These calculated values have been blurred a little, so none is exact.

Evaluating the (2−/3−) level relative to the valence band maximum for a Li–Zn defect pair (LiGa–ZnGa) in β-Ga2O3 with approximate HSE gives 2.33 eV.
Approximate HSE (2+/+) level's depth below the conduction band minimum for a N–Si defect pair (NO–SiAl) in alpha-Al2O3: 7.71 eV.
The predicted (3−/4−) level relative to the valence band maximum for Al on Hf's site next to Ta on Hf's site in HfO2 (Pca21) (remark: some electrons of Al_Hf–Ta_Hf(-3) may be the host's own; some electrons of Al_Hf–Ta_Hf(-4) may be the host's own; Al_Hf–Ta_Hf(-4) may not be converged), using approximate PBE0, is about 5.91 eV.
Next is a C–O defect pair (C_Si–O_i) in β-Si3N4 (remark: some electrons of C_Si–O_i(-6) may be the host's own; C_Si–O_i(-6) may not be converged; C_Si–O_i can rearrange into a lower defect), where approximate r²SCAN puts the metastable (5−/6−) level relative to the valence band maximum at 5.4 eV.
Result for a Zn–Zn defect pair (ZnIn–ZnIn) in cubic In2O3, approximate HSE level, association energy (neutral pair from neutral constituents, isolated defects minus complex): 1.81 eV.
The approximate HSE data give the highest TS energy among impurity hops for diffusion of the Ge_Sc-v_Sc complex in bixbyite Sc2O3 (Ia-3, q=-2) as about 2.6 eV.
For the unrelaxed work of separation of GaRe on amorphous ZrO2 (remark: a learned potential made the glass), approximate r²SCAN yields about 0.56 J m-2.
For the 3D migration energy Em (upper bound) of diffusion of the Ca_Be-v_Be complex in wurtzite BeO (P63mc, q=-2), approximate r²SCAN yields about 2.40 eV.
With exchange and correlation described by approximate r²SCAN, the ΔE_seg per defect for a Σ17(410) grain boundary in Mo, second form, with C in hole 1 and C in hole 2 and O for its tight atom is about -2.48 eV.
When PtSeTe on MoTeS (remark: unreliable, as it has next to no gap) is treated with approximate r²SCAN+rVV10 with HSE06 band edges, the CBM of PtSeTe relative to MoTeS is about 0.98 eV.
